InP–Si0.875Ge0.0625Sn0.0625 heterointerface, strained to Ge (001) by ML-HSE06 + SOC (remark: this method failed a lab check) => conduction band offset of the second layer with respect to the first layer -0.3 eV
AlAs–AlAs0.4375P0.375Sb0.1875 heterointerface, strained to GaAs (001) by ML-HSE06 + SOC (remark: this method failed a lab check) => conduction band offset of the second layer with respect to the first layer -0.1 eV
In0.3125Ga0.6875As0.1875Sb0.8125–Ga0.0625In0.9375As heterointerface, strained to AlSb (001) by ML-HSE06 + SOC (remark: this method failed a lab check) => conduction band offset of the second layer with respect to the first layer -0.6 eV
ZnTe0.5S0.5–In0.75Ga0.25As0.3125P0.6875 heterointerface, strained to GaAs (001) by ML-HSE06 + SOC (remark: this method failed a lab check) => conduction band offset of the second layer with respect to the first layer -0.7 eV